Calculated results with some random noise added

* rhombohedral AlLaO3, F on the O site neighboring F on the O site: approximate HSE06 association energy (> 0 is attractive) for F_O^{+1} + F_O^{+1} -> (F_O-F_O)^{+2} 0.15 eV
* baddeleyite-type HfO2, interstitial F neighboring Nb on the Hf site: approximate HSE06 (remark: Nb_Hf–F_i can rearrange into a lower defect) E(+1/0) - E_VBM 1.05 eV
* alpha-Al2O3 in R-3c, vacancy of Al next to interstitial H: approximate HSE06 (remark: the host may rearrange around v_Al–H_i(-4); v_Al–H_i(-4) may not be converged) E(−2/−4) - E_VBM 7.27 eV
* molybdenite (MoS2) in P63/mmc, No. 194, interstitial H neighboring W on the Mo site: approximate HSE06 association energy (> 0 is attractive) for W_Mo^{0} + H_i^{+1} -> (W_Mo-H_i)^{+1} -0.6 eV
* β-Ga2O3 in C2/m, No. 12, migration of the Al_Ga–V_Ga pair, -3 charge state: approximate r²SCAN (remark: r2SCAN's barrier changed by -0.31 eV from the smaller supercell to the larger, so it may not be converged in the cell's size) E_mig along [0 1 0] 2.07 eV
* alpha-Ge, substitutional N neighboring substitutional Ga: approximate HSE06 association energy (> 0 is attractive) for Ga_Ge^{-1} + N_Ge^{0} -> (Ga_Ge-N_Ge)^{-1} 0.4 eV
* HfZrO4 in Pc, La on Hf's site next to Y on Hf's site, an ordered alloy: approximate HSE06 association energy (> 0 is attractive) for neutral pair from neutral constituents 0.65 eV
* diamond cubic Si in Fd-3m, Ga on Si's site next to Pt on Si's site: approximate HSE06 E(+1/0) - E_VBM 0.18 eV
* 4H-SiC, Si vacancy neighboring N on the C site: approximate HSE06 (remark: N_C–v_Si can rearrange into a lower defect) E(+1/0) - E_VBM 0.08 eV
* cubic Y2O3, N on the O site neighboring F on the O site: approximate HSE06 association energy (> 0 is attractive) for neutral pair from neutral constituents 3.26 eV
* zinc-blende GaAs in F-43m, Cu on Ga's site next to Mg on Ga's site: approximate HSE06 E_CBM - E(−1/−2) 1.15 eV
* monoclinic ZrO2 in P21/c, No. 14, Y on the Zr site neighboring Cl on the O site: approximate HSE06 (remark: the host may rearrange around Cl_O–Y_Zr(+2)) E(+2/0) - E_VBM 1.02 eV
* 2H-WSe2 in P63/mmc, No. 194, P on the Se site neighboring N on the Se site: approximate HSE06 (remark: N_Se–P_Se(-2) has its parts in two layers) E_CBM - E(−1/−2) 1.41 eV
* quartz (SiO2) in P3221, No. 154, Si vacancy neighboring S on the O site: approximate HSE06 E(0/−2) - E_VBM 5.07 eV
* wurtzite GaN in P63mc, As on N's site next to Sn on Ga's site: approximate HSE06 association energy (> 0 is attractive) for neutral pair from neutral constituents -0.53 eV
* rutile (TiO2), interstitial H neighboring Al on the Ti site: approximate HSE06 (remark: sensitive to the host's soft mode) acceptor ionization energy (0/−1) 2.79 eV
* CdTe in F-43m, As migration by the interstitial mechanism, zinc-blende, charge -1: approximate HSE06 3D migration barrier 0.92 eV
* zinc-blende InP in F-43m, No. 216, C on the P site neighboring Be on the In site: approximate HSE06 association energy (> 0 is attractive) for Be_In^{-1} + C_P^{-1} -> (Be_In-C_P)^{-2} -0.74 eV
* BeO in P63mc, Ni migration by the interstitial mechanism, wurtzite, charge 0: approximate HSE06 ΔEm for migration in the (0 0 1) plane 0.07 eV
* cubic Sc2O3, Si on the Sc site neighboring Si on the Sc site: approximate HSE06 (remark: the host may rearrange around Si_Sc–Si_Sc(+4)) association energy (> 0 is attractive) for Si_Sc^{+1} + Si_Sc^{+1} + 2 h⁺ -> (Si_Sc-Si_Sc)^{+4} 0.66 eV
* CaF2 in Fm-3m, Mo migration by the interstitial mechanism, fluorite-type, charge +2: approximate r²SCAN (remark: r2SCAN's barrier changed by -0.50 eV from the smaller supercell to the larger, so it may not be converged in the cell's size; The program warned of excitonic_instability at the lowest form or on the highest hop, so an electronic state may not be the lowest; At the highest saddle the closed shell isn't the lowest electronic state; If the spin changes on the way, to 2 unpaired electrons, the barrier in r2SCAN in the smaller cell could be as low as 3.77 eV; If the spin changes on the way, to 4 unpaired electrons, the barrier in r2SCAN could be as low as 2.74 eV; If the spin changes on the way, to 4 unpaired electrons, the barrier in HSE06 could be as low as 2.74 eV) 3D migration barrier 3.93 eV
* hexagonal GeO2, Y on the Ge site neighboring N on the O site: approximate HSE06 (remark: N_O–Y_Ge can rearrange into a lower defect; Y_Ge can rearrange into a lower defect) association energy (> 0 is attractive) for N_O^{0} + Y_Ge^{-1} -> (N_O-Y_Ge)^{-1} -0.77 eV
* cubic diamond (C), interstitial H neighboring substitutional B: approximate HSE06 association energy (> 0 is attractive) for Fermi level at the conduction band minimum -1.37 eV
* ZrSiO4 in I41/amd, vacancy of O next to a vacancy of O: approximate HSE06 association energy (> 0 is attractive) for V_O^{-1} + V_O^{-1} -> (V_O-V_O)^{-2} 0.09 eV
* hafnon (HfSiO4), Ti on the Hf site neighboring La on the Hf site: approximate HSE06 E(−2/−3) - E_VBM 6.75 eV
* zinc-blende GaP in F-43m, No. 216, Hf interstitial migration, +4 charge state: approximate r²SCAN 3D migration barrier 2.38 eV
* zinc-blende Si0.5Ge0.5, Sb on the Si site neighboring P on the Si site, modeled as an ordered alloy: approximate HSE06 (remark: P_Si(+1) can rearrange into a lower defect) association energy (> 0 is attractive) for P_Si^{+1} + Sb_Si^{+1} + e⁻ -> (P_Si-Sb_Si)^{+1} 0.03 eV
* garnet Al5Y3O12 in Ia-3d, No. 230, Ta interstitial migration, +2 charge state, unpaired electrons: 1: approximate r²SCAN (remark: By the program's test, r2SCAN's top is a crossing of two electronic states, and not a smooth saddle) 3D migration barrier 0.95 eV
* bulk 2H-WS2 in P63/mmc, No. 194, Si interstitial migration, +2 charge state: approximate HSE06 (remark: r2SCAN's barrier changed by -0.11 eV from the smaller supercell to the larger, so it may not be converged in the cell's size) ΔEm for migration in the (0 0 1) plane 1.31 eV
* wurtzite AlN, interstitial H neighboring the Al vacancy: approximate HSE06 E(+1/0) - E_VBM 0.79 eV
* hcp Ti in P63/mmc, No. 194, migration of the W_Ti–V_Ti pair: approximate r²SCAN ΔEm for migration in the (0 0 1) plane 0.78 eV
* β-Si3N4, Si vacancy neighboring Ge on the Si site: approximate HSE06 (remark: Ge_Si–v_Si can rearrange into a lower defect; v_Si can rearrange into a lower defect) association energy (> 0 is attractive) for Ge_Si^{0} + V_Si^{-2} -> (Ge_Si-V_Si)^{-2} 0.32 eV